Surrogate-model predictions

ML-predicted HSE06 run on monoclinic ZrO2, Fe at a site normally held by Zr as a nearest neighbour of the O interstitial finished: fixed-charge binding energy (q = -1) = 0.27 eV
ML-predicted HSE06 run on 4H-SiC, Cl on the C sublattice directly beside Pt occupying one C site (remark: shallow levels aren't counted) finished: thermodynamic +4/+3 level above the valence band = 0.2 eV
estimated HSE06 run on monoclinic HfO2, Cu_i-N_i complex (remark: shallow levels aren't counted) finished: thermodynamic charge transition level (0/-2) from the valence band = 3.47 eV
estimated HSE06 run on α-Al2O3, nearest-neighbor pair of Fe at an Al site and As on the Al site finished: binding energy associated with As_Al(+1) + Fe_Al(0) → As_Al–Fe_Al(+1) = 0.73 eV
surrogate HSE06 run on wurtzite GaN [P63mc], 1NN complex of Cl at a site normally held by N with the B-on-Ga substitution (remark: shallow levels aren't counted) finished: charge transition level (+2/0) below the conduction band minimum = 0.26 eV
ML-estimated HSE06 run on HfZrO4 [Pc], nearest-neighbor pair of a K_i interstitial and substitutional Fe on the Hf sublattice, an ordered alloy finished: energy lowering upon pairing, Fe_Hf(-2) + K_i(+1) → Fe_Hf–K_i(-1) = 0.95 eV
surrogate HSE06 run on wurtzite AlN, complex of Fe in place of one Al atom and a N_i interstitial finished: binding energy for E_F pinned at mid-gap = 1.05 eV
surrogate HSE06 run on quartz (SiO2) [P3221], substitutional Y on the Si site and the F interstitial on neighbouring sites finished: charge-neutral pair binding energy = 1.78 eV